Surrogate-model predictions

formula; method; work of separation [J/m²]
TiTe2 (0001) [P-3m1] on top of CoPt (100) [P4/mmm]; ML-estimated r²SCAN+rVV10; 1.49